Estimated by a model fitted to DFT

Formula, Theory, Remark, Work of separation [J/m²]
ScAl3(110) (Pm-3m) on top of Ta3Al2C(110) (P4132), estimated r2SCAN+rVV10, -, 3.11
interface between CuZn(110) and BN(0001) (layered boron nitride structure), estimated r2SCAN+rVV10, this method failed its lab check, 0.37
Pb(100) (Fm-3m) on top of NbAs2(001) (C2/m), estimated r2SCAN+rVV10, -, 1.47
Au(111) (Fm-3m) on top of SnF4(001) (I4/mmm), estimated r2SCAN+rVV10, this method failed a lab check: work of separation, 0.32
Mg(10-11) (P63/mmc) on top of TaN(100) (Fm-3m), estimated r2SCAN+rVV10, -, 1.78
interface between Tl(0001) and ZrSiO4(100) (zircon type), estimated r2SCAN+rVV10, this method failed a lab check: a work of adhesion's change between two substrates, 0.49
NiSi(011) (Pnma) on top of CaCrO4(110) (I41/amd), estimated r2SCAN+rVV10, this method failed a lab check: work of separation, 1.7
RuAl(110) (Pm-3m) on top of Rh(100) (Fm-3m), estimated r2SCAN+rVV10, -, 4.84
Pb(111) on In2O3(11−20) (corundum structure), estimated r2SCAN+rVV10, this method failed a lab check: a work of adhesion's change between two substrates, 0.78
Nb2C(100) (Pnma) on top of PtSn(10-11) (P63/mmc), estimated r2SCAN+rVV10, -, 3.44
PdGe(011) (Pnma) on top of Pt2Si(101) (I4/mmm), estimated r2SCAN+rVV10, -, 2.11
TaN(10-11) (P-6m2) on top of Hf5Ge3(10-10) (P63/mcm), estimated r2SCAN+rVV10, -, 3.73
V3S(110) (I-42m) on top of MgSb2O6(100) (P42/mnm), estimated r2SCAN+rVV10, this method failed a lab check: work of separation, 3.4
V2AlC(0001) (P63/mmc) on top of ScTaO4(010) (P2/c), estimated r2SCAN+rVV10, this method failed a lab check: work of separation, 2.04
Bi2TeO5(100) (Aem2) on top of AgCl(100) (Fm-3m), estimated r2SCAN+rVV10, -, 0.54
I41/amd YSi2(001) on Cmc21 SrBi2Ta2O9(100), estimated r2SCAN+rVV10, this method failed a lab check: work of separation, 2.17
TiGe2(001) (Fddd) on top of Al(111) (Fm-3m), estimated r2SCAN+rVV10, -, 2.52
Pb(001) on NbN(001) (rock salt structure), estimated r2SCAN+rVV10, "this method has passed no lab check, and failed one on pairs that react", 0.95
Pm-3m ThRh3(110) on P-62m Pd2Si(10-10), estimated r2SCAN+rVV10, -, 4.16
P-62m TaN(10-10) on Cmcm Zr3AlN(001), estimated r2SCAN+rVV10, -, 3.99
AlInAs2(001) (P-4m2) [zincblende (100)] on top of CaMg2As2(10-11) (P-3m1), estimated r2SCAN+rVV10, -, 0.8
NbPd3(001) (I4/mmm) on top of CaI2(0001) (P-3m1), estimated r2SCAN+rVV10, this method failed a lab check: work of separation, 0.58
Bi(0001) on CaF2(110) (fluorite structure), estimated r2SCAN+rVV10, this method failed a lab check: a work of adhesion's change between two substrates, 0.24
HfSi(210) (Pnma) on top of TaAs(001) (I41md), estimated r2SCAN+rVV10, -, 3.75